Surrogate-model predictions

diamond cubic Si [#227], complex formed by a substitutional platinum impurity and a substitutional silver impurity
functional: ML-estimated HSE06 hybrid DFT
remark: shallow levels aren't counted
charge-state transition level (+/0) referenced to the VBM: 0.3 eV

zinc-blende InP [F-43m], Mg on In's site next to Zr on In's site
functional: surrogate HSE06 hybrid DFT
binding energy Eb (energy released on pairing) for neutral pair from neutral constituents: 1.63 eV

cubic diamond (C), complex formed by beryllium at an interstitial site and a substitutional arsenic impurity
functional: surrogate HSE06 hybrid DFT
binding energy Eb (energy released on pairing) for neutral pair from neutral constituents: 0.92 eV

Si2N2O [Cmc21], C migration by the interstitial mechanism, orthorhombic, charge 0
functional: ML-predicted r2SCAN meta-GGA
migration barrier: 1.98 eV

theta-Al2O3, complex formed by a sulfur-for-oxygen substitution and a fluorine-for-oxygen substitution
functional: ML-predicted HSE06 hybrid DFT
remark: shallow levels aren't counted
charge-state transition level (+/−) referenced to the VBM: 5.83 eV

HfZrO4 [#7], complex formed by a silicon-for-zirconium substitution and a fluorine-for-oxygen substitution, ordered alloy
functional: estimated HSE06 hybrid DFT
binding energy Eb (energy released on pairing) for neutral pair from neutral constituents: 0.71 eV

zincblende ZnSe, Ta(i) migration, q = +2
functional: ML-r2SCAN meta-GGA
migration barrier: 1.32 eV

rocksalt MgO, complex formed by a rhenium-for-magnesium substitution and a silver-for-magnesium substitution
functional: ML-predicted HSE06 hybrid DFT
binding energy Eb (energy released on pairing) for neutral pair from neutral constituents: 3.2 eV

zircon-type ZrSiO4, v(O)-mediated Te(O) diffusion, q = 0
functional: surrogate HSE06 hybrid DFT
migration barrier: 4.47 eV

monoclinic HfO2, complex formed by a lithium-for-hafnium substitution and a calcium-for-hafnium substitution
functional: ML-predicted HSE06 hybrid DFT
binding energy Eb (energy released on pairing) for neutral pair from neutral constituents: 1.25 eV

bixbyite In2O3, complex formed by a missing oxygen atom and an yttrium-for-indium substitution
functional: estimated HSE06 hybrid DFT
binding energy Eb (energy released on pairing) for Y(In) (q = 0) + v(O) (q = +2) → (Y(In)–v(O)) (q = +2): -0.14 eV

Sc2O3 [Ia-3], vanadium migration by the interstitial mechanism, bixbyite, charge +1
functional: ML-estimated r2SCAN meta-GGA
migration barrier: 1.87 eV

hexagonal La2O3, complex formed by nitrogen at an interstitial site and a zirconium-for-lanthanum substitution
functional: surrogate HSE06 hybrid DFT
remark: shallow levels aren't counted
charge-state transition level (3+/2+) referenced to the VBM: 1.84 eV

tetragonal SnO, Ge(i) migration, q = +2
functional: surrogate r2SCAN meta-GGA
migration barrier: 0.96 eV

4H-SiC [#186], complex formed by a missing carbon atom and a chlorine-for-silicon substitution
functional: ML-HSE06 hybrid DFT
binding energy Eb (energy released on pairing) for Cl(Si) (q = 0) + v(C) (q = 0) → (Cl(Si)–v(C)) (q = 0): 3.89 eV

wurtzite AlN, complex formed by nickel at an interstitial site and a selenium-for-nitrogen substitution
functional: ML-estimated HSE06 hybrid DFT
binding energy Eb (energy released on pairing) for neutral pair from neutral constituents: 0.76 eV

monoclinic ZrO2, W(i) migration, q = +4
functional: surrogate r2SCAN meta-GGA
migration barrier: 2.42 eV

zincblende SiGe, complex formed by a tungsten-for-germanium substitution and a boron-for-germanium substitution, ordered alloy
functional: estimated HSE06 hybrid DFT
remark: shallow levels aren't counted
charge-state transition level (+/0) referenced to the VBM: 0.69 eV

wurtzite ZnO [P63mc], As on Zn's site next to Li on Zn's site
functional: ML-predicted HSE06 hybrid DFT
remark: shallow levels aren't counted
charge-state transition level (+/0) referenced to the VBM: 1.91 eV

beta-Si3N4, complex formed by a hafnium-for-silicon substitution and a gallium-for-nitrogen substitution
functional: estimated HSE06 hybrid DFT
remark: shallow levels aren't counted
charge-state transition level (+/0) referenced to the VBM: 2.19 eV

beta-Ga2O3 [C2/m], Zr on Ga's site next to interstitial F
functional: surrogate HSE06 hybrid DFT
remark: shallow levels aren't counted
charge-state transition level (+/0) under the CBM: 3.35 eV

diamond-cubic Ge, Bi(i) migration, q = +1
functional: ML-predicted HSE06 hybrid DFT
migration barrier: 1.19 eV

wurtzite GaN [P63mc], Al on Ga's site next to Sb on Ga's site
functional: ML-HSE06 hybrid DFT
binding energy Eb (energy released on pairing) for EF at the VBM: -0.02 eV

YOF [R-3m], Sb migration by the interstitial mechanism, rhombohedral, charge +5
functional: ML-r2SCAN meta-GGA
migration barrier: 3.03 eV